formula	space group	functional	result
Ba5Sb2As5P3W5Se10	P3m1, no. 156	ML-HSE06, on the structure from r2SCAN+rVV10	high-frequency dielectric constant (HSE06) 10.7
CaMg2WN4	Pmn21	ML-HSE	high-frequency relative permittivity 4.49
aluminate sodalite Cd4Al6O12S	-	ML-r2SCAN and PBEsol+U	high-frequency relative permittivity 3.21
Er3O2F5	Pnma, no. 62	ML-r²SCAN	high-frequency relative permittivity 2.97
HfTe3O8	Ia-3	ML-HSEsol	high-frequency relative permittivity 4.13
Si(SO4)2	C2/c, no. 15	ML-r²SCAN	r2SCAN-calculated ε_inf 2.33
Sr2ThB2TeO9	P3, no. 143	ML-HSE	high-frequency relative permittivity 3.48
Er2PtO4Se	P-62m, no. 189	ML-HSE	high-frequency relative permittivity 6.00
Ba2Sn(OH)6	P21/c, no. 14	ML-r2SCAN+U and HSE06	high-frequency relative permittivity 3.04
Ag2Cr3Zr4Si3O24	C2	ML-r²SCAN	high-frequency relative permittivity 4.16
Al4ZnNiB2O12	C2/c, no. 15	ML-r2SCAN+U and PBEsol+U	high-frequency relative permittivity 5.85
Rb2LiMnO4	P21/m, no. 11	ML-HSE	high-frequency relative permittivity 2.84
HgIn2Te4	P212121	ML-r²SCAN	r2SCAN-calculated ε_inf 10.0
BiGaO2Se	P212121, no. 19	ML-HSE	high-frequency relative permittivity 6.19
Rb4Ba3P2O9	P21, no. 4	ML-r²SCAN	r2SCAN-calculated ε_inf 2.93
Pb3SnTe4	Pm-3m, no. 221	ML-HSE	high-frequency relative permittivity 27.1